Rough figures, taken from calculations and perturbed at random

crystal  symmetry  case  theory  remark  result
wurtzite GaN  -  complex of the In_Ga substitutional defect and substitutional Li on the Ga site at nearest-neighbour separation  approximate HSE06  -  0/-1 ionization level above the VBM 0.81 eV
hafnon, HfSiO4  -  Al on Si's site next to N on O's site  approximate HSE06  -  transition level above valence band (-1/-2) 3.31 eV
InGaZnO4  P2/m  Al on Zn's site next to Hf on In's site, an ordered alloy  approximate HSE06  -  binding energy at E_F = mid-gap 0.12 eV
Hf0.5Zr0.5O2 in hafnia's polar orthorhombic form, with Hf and Zr in alternate (001) planes  -  nearest-neighbor pair of a V_O vacancy and substitutional Al on the Hf sublattice  approximate HSE06  -  +1/0 level relative to the VBM 4.57 eV
h-BN  -  complex of Be in place of one B atom and a C_N substitution  approximate HSE06  -  binding energy for Be_B(-1) + C_N(-1) → Be_B–C_N(-2) -2.25 eV
w-AlN  -  Be on the Al site next to Ti substituting for Al  approximate HSE06  -  charge-conserving binding energy for Be_Al(0) + Ti_Al(+1) → Be_Al–Ti_Al(+1) 0.58 eV
zincite (ZnO)  -  1NN complex of the Si_Zn substitutional defect with the Si_Zn substitutional defect  approximate HSE06  Si_Zn–Si_Zn(+4) may not be converged  E_B (neutral) -2.24 eV
alpha-Al2O3  R-3c  La on Al's site next to Si on Al's site  approximate HSE06  -  binding energy (attraction positive) for La_Al(0) + Si_Al(-1) → La_Al–Si_Al(-1) 0.21 eV
hexagonal La2O3  -  aluminum on the lanthanum site paired with a vacant oxygen site  approximate HSE06  -  energy lowering upon pairing, Al_La(0) + v_O(+2) → Al_La–v_O(+2) 0.75 eV
silicon  -  Au on Si's site next to Ga on Si's site  approximate HSE06  -  fixed-charge binding energy (q = -2) 0.15 eV
Ge-I  -  substitutional Si on the Ge sublattice paired with a H interstitial  approximate HSE06  -  binding energy (attraction positive) for Si_Ge(0) + H_i(-1) → Si_Ge–H_i(-1) 0.05 eV
zinc-blende ZnSe  -  Al_Zn substitutional defect next to substitutional Cl on the Se site  approximate HSE06  the host may rearrange around Al_Zn–Cl_Se(0)  pair binding energy (Al_Zn(+1) + Cl_Se(+1) + 2 e⁻ → Al_Zn–Cl_Se(0)) 0.03 eV